hexagonal MnTi₃Hf₃Sb₂ (P-62m)
functional: ML-r2SCAN
predicted bandgap energy: 0.0 eV

tetragonal Zn₂LiRbO₃ (P4₂/mnm), neutral O vacancy (V_{O}), oxygen chemical potential at its upper limit
functional: ML-r2SCAN
E_form: 4.5 eV

triclinic Sn₂GeRuS₄ (P1), S vacancy (V_{S})
functional: ML-DD-RSH-CAM
remark: further charges may be stable
charge-state transition level (+/0) referenced to the VBM: 0.5 eV

In₀.₅₆₂₅Al₀.₀₆₂₅Ga₀.₃₇₅As/In₀.₅Al₀.₄₃₇₅Ga₀.₀₆₂₅As₀.₈₇₅Sb₀.₁₂₅ heterojunction grown on InP(001)
functional: ML-HSE06+SOC
remark: this method failed a lab check
valence band offset ΔEv (positive if lower in the second layer): 0.0 eV